Estimates for ideal, clean interfaces

- Fm-3m Ca(100) on Pm-3m SrHg(111): estimated r2SCAN+rVV10 separation work 1.2 J/m2
- P21/m TaSe3(001) on Cmcm Al2TiO5(010): estimated r2SCAN+rVV10 (remark: this method failed a lab check: work of separation) separation work 0.6 J/m2
- I4/mmm In(001) on Pa-3 PtAs2(110): estimated r2SCAN+rVV10 (remark: this method failed a lab check: work of separation) separation work 1.8 J/m2
- Fd-3m YRh2(110) on Fm-3m VH2(111): estimated r2SCAN+rVV10 separation work 2.8 J/m2
- MoN(10-10)/UO3(110): estimated r2SCAN+rVV10 (remark: this method failed a lab check: work of separation) separation work 1.7 J/m2
- I41/amd HfSiO4(110) on C2/m MgV2O6(001): estimated r2SCAN+rVV10 separation work 1.2 J/m2
- Hf3Al3C5(0001)/RuAl(110): estimated r2SCAN+rVV10 separation work 3.6 J/m2
- AlB2(0001)/CaTi2O4(010): estimated r2SCAN+rVV10 separation work 2.6 J/m2